Predictions of a model fitted to DFT for real and hypothetical materials:

Ca5Pt3 (space group P63/mcm) | ML-r2SCAN+rVV10 | predicted band gap 0.00 eV
CsAgSnAs2 (space group Cmme) | ML-HSE06 hybrid DFT | predicted band gap 0.87 eV
Cd10Cu5Sn3P3 (space group P4/mmm) | ML-r2SCAN meta-GGA | elastic shear modulus 24.8 GPa
La2ScRh4Ga3 (space group P-4m2) | ML-r2SCAN meta-GGA | elastic shear modulus 29.0 GPa
P in Ni at 450 K | ML-r2SCAN meta-GGA | Gibbs free energy of grain boundary segregation -1.07 eV
Be2Ag6PdAu15 (001) surface (space group P-42m) | an ML model of the study of adsorption in HSE06+D4 (starting from r2SCAN's structures) | hydrogen adsorption energy E_ads at the HSE06-D4 level 0.04 eV
I-42d ZnGeP2(100) on P-31m PbSb2O6(10-12) | ML-r2SCAN+rVV10 with HSE06 band edges | hole barrier from ZnGeP2 into PbSb2O6 1.93 eV
Ca4La15Si3Ir17 (space group Cmcm) | ML-r2SCAN meta-GGA | ħω_p 1.82 eV
Sr3GeP4 (121) surface (space group Pnma) | ML-r2SCAN meta-GGA | E_vac − E_VBM 3.57 eV
TlFeV2O8 (space group C2/m) | ML-HSE06 hybrid DFT | predicted band gap 3.27 eV
amorphous Sn0.44Hf0.3Zn0.26O1.74 | ML-r2SCAN meta-GGA (remark: a learned potential made the glass) | low-frequency dielectric constant 16.0
amorphous Si0.24B0.59N0.17 (ρ = 2.115 g/cm³) | ML-r2SCAN+rVV10 (remark: a learned potential made the glass) | formation energy per atom -0.01 eV/atom